Note: every value here is a machine-learned estimate of the named method's result; none was calculated or measured. Some random noise has been added.

For an extra Ta atom between lattice sites bound to a cluster of four C substituted next to a vacancy in germanium (remark: all defects neutral), the interstitial trapping energy at the ML-estimated HSE06 level of theory is 5.7 eV.
If you need the association energy (energy released on pairing, with all species neutral) for an interstitial Na atom next to the Hf interstitial in bulk 2H-MoS2, ML-estimated HSE06 gives 0.89 eV.
Note on Na at a site normally held by Al as a nearest neighbour of Cr at an interstitial site in Al2O3 (C2/m): neutral-state binding energy with ML-estimated HSE06 is 8.00 eV.
The ML-estimated HSE06 result for the binding energy (energy released when two neutral defects form a neutral pair) of a single vanadium interstitial immediately neighbouring the Nb_C substitutional defect in diamond is 2.66 eV.
The ML-estimated HSE06 value of the defect binding energy (pair and separate parts all uncharged, positive means bound) for one Zr atom in an interstitial position as a nearest neighbour of a single Na atom replacing Ga in wurtzite GaN is 6.6 eV.
We consider Sn(100) on YF3(001) (β-YF3 structure) with an amount of F equivalent to 1 ML where the two meet (remark: not checked against measurements), for which the ML-estimated r2SCAN interfacial work of separation (both surfaces relaxed, impurity retained by the one that binds it more strongly) is 1.0 J/m².
